Estimates for ideal, clean interfaces

According to ML-estimated r²SCAN+rVV10, Fm-3m Al(111) on R-3m TlBiS2(10-14) (remark: this method failed a lab check: work of separation) has a work of interfacial separation of 0.91 J/m².
At the ML-estimated r²SCAN+rVV10 level, orthorhombic germanium monosulfide (100) deposited on orthorhombic strontium hydride (001) shows a work of interfacial separation of 0.46 J/m².
According to ML-estimated r²SCAN+rVV10, P4/nmm Ba2OTe(001) on Fm-3m Cs2ZrCl6(100) has a work of interfacial separation of 0.19 J/m².
According to ML-estimated r²SCAN+rVV10, Pt(001) on YSi(111) (CrB structure) (remark: this method has passed no lab check, and failed one on pairs that react) has a work of separation (WoS) of 4.39 J/m².
At the ML-estimated r²SCAN+rVV10 level, cubic calcium sulfide (100) deposited on tetragonal barium orthoplumbate (001) shows a work of interfacial separation of 0.57 J/m².
According to ML-estimated r²SCAN+rVV10, cubic calcium telluride (100) deposited on tetragonal RuIn₃(001) has a work of interfacial separation of 0.53 J/m².
At the ML-estimated r²SCAN+rVV10 level, C2/m CuAl(11-2) on Pm-3m TiTc(110) shows a work of interfacial separation of 4 J/m².
At the ML-estimated r²SCAN+rVV10 level, cubic SrTl(100) deposited on hexagonal indium nitride (10-10) (remark: this method failed a lab check: work of separation) shows a work of interfacial separation of 1.75 J/m².
According to ML-estimated r²SCAN+rVV10, cubic vanadium dihydride (111) deposited on cubic hafnium dodecaboride (110) has a work of interfacial separation of 3.2 J/m².
At the ML-estimated r²SCAN+rVV10 level, Im-3m Cr(100) on R-3m GeSb2Te4(0001) (remark: this method failed a lab check: work of separation) shows a work of interfacial separation of 1.73 J/m².
At the ML-estimated r²SCAN+rVV10 level, cubic rubidium hexachlorotellurate (111) deposited on cubic thorium dioxide (111) shows a work of interfacial separation of 0.49 J/m².
At the ML-estimated r²SCAN+rVV10 level, face-centered cubic platinum(110) deposited on tetragonal zirconium trialuminide (001) shows a work of interfacial separation of 5.72 J/m².
At the ML-estimated r²SCAN+rVV10 level, tetragonal Cu₂ZnSiTe₄(110) deposited on cubic gallium antimonide (110) shows a work of interfacial separation of 0.64 J/m².
According to ML-estimated r²SCAN+rVV10, monoclinic molybdenum ditelluride (001) deposited on trigonal CaZn₂As₂(10-11) (remark: this method failed a lab check: work of separation) has a work of interfacial separation of 0.36 J/m².
At the ML-estimated r²SCAN+rVV10 level, cerium(111) in contact with N-terminated tantalum nitride (11−21) (ε-TaN structure) (remark: this method has passed no lab check, and failed one on pairs that react) shows a work of separation (WoS) of 3.68 J/m².
According to ML-estimated r²SCAN+rVV10, I-42d CuBS2(101) on P42/mnm MgSb2O6(001) has a work of interfacial separation of 1.18 J/m².